compound, space group, theory, density [g/cm³]
monoclinic TcHfO4, "P2/c, #13", ML-r²SCAN+U, 8.40